Rough figures, taken from calculations and perturbed at random

Task: estimate the approximate HSE06 result for a substitutional P dopant next to a substitutional C dopant in Ge.
Answer: charge-state transition level (0/+1) under the CBM 0.13 eV

Task: estimate the approximate HSE06 result for substitutional Zr on the Al site next to substitutional Zn on the Al site in corundum (Al₂O₃) (remark: Zn_Al–Zr_Al(-3) has rearranged away from the named sites; some electrons of Zn_Al–Zr_Al(-3) may be the host's own).
Answer: charge-state transition level (−3/−1) under the CBM 0.87 eV

Q: What does approximate HSE06 give for substitutional O on the Se site next to substitutional N on the Se site in 2H-WSe₂ (P6₃/mmc)?
A: The charge-state transition level (−1/0) under the CBM is 0.99 eV.

Q: What does approximate HSE06 give for substitutional N on the O site next to substitutional Ga on the Si site in low quartz (SiO₂)?
A: The charge-state transition level (−1/0) under the CBM is 4.9 eV.